Surrogate-model predictions

a tetragonal HfO$_2$(001)/SiO$_2$(110) [I-42d] junction was studied in ML-estimated r2SCAN+rVV10, where its ideal work of separation equals 2.72 J m-2.
Within ML-estimated r2SCAN+rVV10, P63/mmc Pt2Si3(0001) on Pm-3n V3Sb(111) is found to have an ideal work of separation of 4.07 J m-2.
Within ML-estimated r2SCAN+rVV10, an YNi$_2$(110)/PtCoO$_2$(0001) junction is found to have an ideal work of separation of 5.74 J m-2.
Within ML-estimated r2SCAN+rVV10, F-43m BN(110) on I4/mmm Ca4As2O(103) is found to have an ideal work of separation of 0.88 J m-2.
Within ML-estimated r2SCAN+rVV10, a Th$_3$N$_4$(0001)/RbTmO$_2$(0001) junction is found to have an ideal work of separation of 0.27 J m-2.
a Cu$_3$Al(021)/Ti$_3$AlN(100) junction was studied in ML-estimated r2SCAN+rVV10, where its ideal work of separation equals 3.01 J m-2.
Fm-3m Rb2Te(110) on Pmc21 ScAlN2(010) [wurtzite (10-10)] was studied in ML-estimated r2SCAN+rVV10, where its ideal work of separation equals 0.82 J m-2.
a CuTe(001)/NaHoS$_2$(10-14) junction was studied in ML-estimated r2SCAN+rVV10 (remark: this method failed a lab check: work of separation), where its ideal work of separation equals 0.25 J m-2.